Surrogate-model predictions

Within ML-predicted r2SCAN+rVV10, the Fm-3m ThN (100)/Pbca HfO₂ (001) interface (remark: this method failed a lab check: work of separation) is found to have a work of separation of 2.66 J/m^2.
Cmmm Ta5B6(010) on Fm-3m Rb2TeCl6(100) was studied in ML-predicted r2SCAN+rVV10 (remark: this method failed a lab check: work of separation), where its work of separation equals 0.43 J/m^2.
the F-43m BAs (111)A/Fd-3m C (111) interface was studied in ML-predicted r2SCAN+rVV10, where its work of separation equals 5.11 J/m^2.
Within ML-predicted r2SCAN+rVV10, Pnma P2O5(100) on F-43m LiZnP(110) is found to have a work of separation of 0.47 J/m^2.
Within ML-predicted r2SCAN+rVV10, Fm-3m GdSb(100) on R-3m Bi3Se4(0001) is found to have a work of separation of 0.92 J/m^2.
Within ML-predicted r2SCAN+rVV10, CaO (001) covered by La (001) (remark: this method failed a lab check: a work of adhesion's change between two substrates) is found to have a work of separation of 0.7 J/m^2.
Within ML-predicted r2SCAN+rVV10, the P6₃/mmc LiNbO₂ (0001)/P6₃/mmc Na₃As (0001) interface is found to have a work of separation of 1.1 J/m^2.
the Cmcm Nb₂B₃ (010)/P4₁32 Ta₃Al₂C (100) interface was studied in ML-predicted r2SCAN+rVV10, where its work of separation equals 5.09 J/m^2.
the Pbcn W₂C (010)/Fm-3m Li₂Te (111) interface was studied in ML-predicted r2SCAN+rVV10 (remark: this method failed a lab check: work of separation), where its work of separation equals 1.51 J/m^2.
the I4₁/amd TiO₂ (112)/I-42m Cu₂ZnGeS₄ (001) interface was studied in ML-predicted r2SCAN+rVV10, where its work of separation equals 0.53 J/m^2.
Within ML-predicted r2SCAN+rVV10, LaGaO₃ (100) covered by Cu₃Au (111) (remark: this method failed a lab check: a work of adhesion's change between two substrates) is found to have a work of separation of 1.13 J/m^2.
the P4/mmm FePt (100)/P-6m2 GaSe (0001) interface was studied in ML-predicted r2SCAN+rVV10 (remark: this method failed a lab check: work of separation), where its work of separation equals 0.77 J/m^2.
Within ML-predicted r2SCAN+rVV10, the P6₃/mcm Y₅Si₃ (0001)/Pm-3m CoAl (110) interface is found to have a work of separation of 2.64 J/m^2.
the P4/nmm PrOCl (001)/Fm-3m MgO (100) interface was studied in ML-predicted r2SCAN+rVV10, where its work of separation equals 0.33 J/m^2.
the Fm-3m BaF₂ (110)/Pm-3m CsBr (110) interface was studied in ML-predicted r2SCAN+rVV10, where its work of separation equals 0.58 J/m^2.
Within ML-predicted r2SCAN+rVV10, the Fm-3m LaH₂ (111)/F-43m BeS (111)A interface (remark: this method failed a lab check: work of separation) is found to have a work of separation of 1.33 J/m^2.